Machine-learning estimates, not calculations

wurtzite AlN (P63mc), complex of Zn occupying one Al site and Fe substituting for Al at nearest-neighbour separation
functional: ML-predicted HSE06
binding energy associated with Fe_Al(0) + Zn_Al(0) → Fe_Al–Zn_Al(0): 0.34 eV